At the ML-r2SCAN, quasi-harmonic to first order level, HfBe2B10 (space group Cmce) shows a mean linear thermal expansion coefficient at room temperature from r2SCAN of 6 10⁻⁶/K.
According to ML-r2SCAN+rVV10, quasi-harmonic to first order, CdBeTe2 (space group Pna2_1) has a mean linear thermal expansion coefficient at room temperature from r2SCAN of 8 10⁻⁶/K.
According to ML-r2SCAN, quasi-harmonic to first order, Mg6Sc3B7N5 (space group Immm) has a mean linear thermal expansion coefficient at room temperature from r2SCAN of 9 10⁻⁶/K.
According to ML-r2SCAN, quasi-harmonic to first order, Zr7Mo3N16 (space group R3m) has a mean linear thermal expansion coefficient at room temperature from r2SCAN of 7 10⁻⁶/K.
At the ML-r2SCAN, quasi-harmonic to first order level, La6Al24Co2Ni (space group P6_3mc) shows a mean linear thermal expansion coefficient at room temperature from r2SCAN of 12 10⁻⁶/K.
According to ML-r2SCAN, quasi-harmonic to first order, ScC (space group F-43m) has a mean linear thermal expansion coefficient at room temperature from r2SCAN of 5 10⁻⁶/K.
At the ML-r2SCAN, quasi-harmonic to first order level, KGe2N3 (space group Cmc21) shows a mean linear thermal expansion coefficient at room temperature from r2SCAN of 6 10⁻⁶/K.
According to ML-r2SCAN, quasi-harmonic to first order, Ho3Nb4V2Sb3 (space group P2_1/c) has a mean linear thermal expansion coefficient at room temperature from r2SCAN of 9 10⁻⁶/K.
According to ML-r2SCAN, quasi-harmonic to first order, Be3Zn2Te3Se2 (space group R3) has a mean linear thermal expansion coefficient at room temperature from r2SCAN of 9 10⁻⁶/K.
At the ML-r2SCAN, quasi-harmonic to first order level, Y6Pt2Al (space group I4/mmm) shows a mean linear thermal expansion coefficient at room temperature from r2SCAN of 11 10⁻⁶/K.
According to ML-r2SCAN, quasi-harmonic to first order, AuZn (space group Pm-3m) has a mean linear thermal expansion coefficient at room temperature from r2SCAN of 22 10⁻⁶/K.
According to ML-r2SCAN, PbHf7O15 (space group P2_1) has a mean linear CTE at room temperature of 6 10⁻⁶/K.
At the ML-r2SCAN, quasi-harmonic to first order level, CaCo12B6 (space group R-3m) shows a mean linear thermal expansion coefficient at room temperature from r2SCAN of 9 10⁻⁶/K.
At the ML-r2SCAN, quasi-harmonic to first order level, Li4Y15Lu9O38 (space group P-3m1) shows a mean linear thermal expansion coefficient at room temperature from r2SCAN of 7 10⁻⁶/K.
At the ML-r2SCAN, quasi-harmonic to first order level, BaSr3O4 (space group F-43m) shows a mean linear thermal expansion coefficient at room temperature from r2SCAN of 8 10⁻⁶/K.
At the ML-r2SCAN, quasi-harmonic to first order level, Ba2TiS4 (space group Pnma) shows a mean linear thermal expansion coefficient at room temperature from r2SCAN of 18 10⁻⁶/K.
According to ML-r2SCAN, PdGa (space group P4/mmm) has a mean linear CTE at room temperature of 17 10⁻⁶/K.
According to ML-r2SCAN, quasi-harmonic to first order, CrRh3Be16Ca4 (space group P3m1) has a mean linear thermal expansion coefficient at room temperature from r2SCAN of 11 10⁻⁶/K.
According to ML-r2SCAN, HfZr7N8 (space group Fm-3m) has a mean linear CTE at room temperature of 7 10⁻⁶/K.
According to ML-r2SCAN, quasi-harmonic to first order, Sc7O3N4 (space group R3m) has a mean linear thermal expansion coefficient at room temperature from r2SCAN of 8 10⁻⁶/K.
According to ML-r2SCAN, quasi-harmonic to first order, HfScMn10Si6 (space group P-6m2) has a mean linear thermal expansion coefficient at room temperature from r2SCAN of 10 10⁻⁶/K.
According to ML-r2SCAN, quasi-harmonic to first order, strontium lanthanum gallate (space group P2_12_12_1) has a mean linear thermal expansion coefficient at room temperature from r2SCAN of 10 10⁻⁶/K.
According to ML-r2SCAN, quasi-harmonic to first order, Li8HfO6 (space group R-3) has a mean linear thermal expansion coefficient at room temperature from r2SCAN of 18 10⁻⁶/K.
At the ML-r2SCAN, quasi-harmonic to first order level, Ca2Dy2Mg4Ge4O17 (space group P3) shows a mean linear thermal expansion coefficient at room temperature from r2SCAN of 9 10⁻⁶/K.
At the ML-r2SCAN, quasi-harmonic to first order level, Ca3YCo3Si4B10 (space group P-3m1) shows a mean linear thermal expansion coefficient at room temperature from r2SCAN of 7 10⁻⁶/K.
According to ML-r2SCAN, Ta3S4 (space group R-3) has a mean linear CTE at room temperature of 7 10⁻⁶/K.
At the ML-r2SCAN level, aluminium trifluoride (space group R-3c) shows a mean linear CTE at room temperature of 18 10⁻⁶/K.
At the ML-r2SCAN, quasi-harmonic to first order level, BaPtSnGe2 (space group I4mm) shows a mean linear thermal expansion coefficient at room temperature from r2SCAN of 14 10⁻⁶/K.
According to ML-r2SCAN, quasi-harmonic to first order, ordered Sn0.75Ge0.25H2F2 (space group Pc) has a mean linear thermal expansion coefficient at room temperature from r2SCAN of 29 10⁻⁶/K.
According to ML-r2SCAN, quasi-harmonic to first order, ThPPdClF4 (space group R-3m) has a mean linear thermal expansion coefficient at room temperature from r2SCAN of 17 10⁻⁶/K.
At the ML-r2SCAN, quasi-harmonic to first order level, Pd16Se7 (space group I-43m) shows a mean linear thermal expansion coefficient at room temperature from r2SCAN of 12 10⁻⁶/K.
According to ML-r2SCAN, quasi-harmonic to first order, ordered ZrSn0.125Ge0.875 (space group Cmce) has a mean linear thermal expansion coefficient at room temperature from r2SCAN of 9 10⁻⁶/K.